Machine-learning estimates, not calculations

ML-estimated r²SCAN+rVV10 gives a HoMg (110)/scandium monosulfide (100) stack a separation work of 1.4 J/m^2.
ML-estimated r²SCAN+rVV10 gives P-31m Ta2N(10-10) on P42/mmc PtS(112) (remark: this method failed a lab check: work of separation) a separation work of 3.4 J/m^2.
ML-estimated r²SCAN+rVV10 predicts that Im-3m Ir3Ge7(100) on P-6m2 NbN(10-10) has a separation work of 2.1 J/m^2.
ML-estimated r²SCAN+rVV10 predicts that P21/m HfSe3(101) on I4/mmm Sr2ZnN2(001) has a separation work of 0.8 J/m^2.
ML-estimated r²SCAN+rVV10 gives an YPd3 (100)/scandium antimonide (100) stack a separation work of 3 J/m^2.
ML-estimated r²SCAN+rVV10 gives a trititanium aluminide (0001)/lanthanum borate (011) stack (remark: this method failed a lab check: work of separation) a separation work of 1.2 J/m^2.
ML-estimated r²SCAN+rVV10 gives a niobium digermanide (10-11)/Hf3Te2 (001) stack a separation work of 0.8 J/m^2.
ML-estimated r²SCAN+rVV10 gives a Sr2Nb5O9 (001)/calcium (100) stack a separation work of 1.6 J/m^2.